{"compound": "RbVO(PO4)", "space_group": "P212121", "method": "ML-r2SCAN+U and HSE06", "highest piezoelectric d constant for shear deformation [pC/N]": 4.1}
{"compound": "CoFeNi3Pt4", "space_group": "P-6m2", "method": "ML-r2SCAN", "cohesive energy [eV/atom]": 5.25}
{"compound": "Y2SF4", "space_group": "R-3m", "method": "ML-r2SCAN + SOC", "magnitude of the conduction-band spin splitting [meV]": 0.0}
{"compound": "MgMnH16Cl4O8", "space_group": "Pnma", "method": "ML-r2SCAN+rVV10", "⟨ω_ph⟩ [cm⁻¹]": 1008}